Please note that all values here are machine-learned estimates of the indicated method's results, not actual calculations or measurements. Some random noise has been added.

The defect-pair binding energy (all species neutral, positive for attraction) that ML-estimated HSE06 assigns to Si with the Ba_Si substitutional defect sitting right next to substitutional Sn on the Si site is 0.39 eV.
ML-estimated HSE06 defect-pair binding energy for the nearest-neighbour pair of interstitial W and an extra Ni atom between lattice sites in SiGe, ordered as zinc blende (the real alloy is random) (remark: all defects neutral): 1.19 eV.
Within ML-estimated HSE06, the binding energy (drop in energy from two distant neutral defects to one neutral pair) for the nearest-neighbour configuration of the Cr_Si substitutional defect and a single Cd atom replacing Si in SiGe (F-43m) comes to 0.7 eV.
Method: ML-estimated HSE06; property: cumulative binding energy; structure: a monovacancy with one Zn and one In substituted in its first shell in germanium (remark: all defects neutral); value: 2.3 eV.
The ML-estimated HSE06 prediction for the pair binding energy of silicon with Cr on the Si sublattice sitting right next to substitutional Nb (remark: all defects neutral) is 2.87 eV.
